According to ML-r2SCAN+rVV10, Au(111)/1L PdSe2 has a rigid work of separation of 0.83 J m-2.
At the ML-r2SCAN+rVV10 level, monolayer GeSe on As(0001) shows a rigid work of separation of 0.36 J m-2.
At the ML-r2SCAN+rVV10 level, Cu3Au(111)/1L WSSe (S side down) shows a rigid work of separation of 0.72 J m-2.
According to ML-r2SCAN+rVV10, Td-MoTe2/1L MoSi2N4 has a rigid work of separation of 0.27 J m-2.
At the ML-r2SCAN+rVV10 level, VSe2/1L WSi2N4 shows a rigid work of separation of 0.31 J m-2.
At the ML-r2SCAN+rVV10 level, Ru(0001)/1L PtTe2 shows a rigid work of separation of 1.93 J m-2.
According to ML-r2SCAN+rVV10, Zn(10-10)/1L PdS2 has a rigid work of separation of 0.44 J m-2.
At the ML-r2SCAN+rVV10 level, Al(111)/1L α-In2Se3 (tetrahedral In down) shows a rigid work of separation of 0.32 J m-2.